Estimates for ideal, clean interfaces

Q: What does surrogate r²SCAN+rVV10 give for a Ni3Ge(100)/CaIn2P2(0001) stack (remark: this method failed a lab check: work of separation)?
A: The work of separation is 2.97 J/m².

Q: What does surrogate r²SCAN+rVV10 give for a RbCaF3(110)/RbDyO2(10-14) stack?
A: The work of separation is 0.72 J/m².

Task: estimate the surrogate r²SCAN+rVV10 result for Pm-3m NbIr3(100) on Fd-3m MgIn2S4(100) (remark: this method failed a lab check: work of separation).
Answer: work of separation 2.52 J/m²

Task: estimate the surrogate r²SCAN+rVV10 result for Fm-3m Ni(100) on P21/m NbSe3(001).
Answer: work of separation 2.35 J/m²

Q: What does surrogate r²SCAN+rVV10 give for the Ba(110)–Sn-terminated CaSnO3(010) (orthorhombic perovskite type) interface (remark: this method failed a lab check: a work of adhesion's change between two substrates)?
A: The work of separation is 3.11 J/m².

Q: What does surrogate r²SCAN+rVV10 give for Pnma IrSi(101) on P3121 IrGe4(0001)?
A: The work of separation is 2.49 J/m².

Q: What does surrogate r²SCAN+rVV10 give for a NiAl(110)/V3Ge(110) stack?
A: The work of separation is 4.39 J/m².

Task: estimate the surrogate r²SCAN+rVV10 result for I4/mmm Ba2HfS4(001) on Pm-3m Na3OCl(100).
Answer: work of separation 0.67 J/m²

Q: What does surrogate r²SCAN+rVV10 give for a bcc W(110)/NbGa3(112) stack?
A: The work of separation is 4.47 J/m².

Task: estimate the surrogate r²SCAN+rVV10 result for a TiAl3(112)/YPt3(110) stack.
Answer: work of separation 4.58 J/m²

Task: estimate the surrogate r²SCAN+rVV10 result for a Co2FeAl(111)/Sc5Ge3(0001) stack.
Answer: work of separation 3.52 J/m²

Q: What does surrogate r²SCAN+rVV10 give for a CuAl2(211)/MgB2(10-11) stack?
A: The work of separation is 2.28 J/m².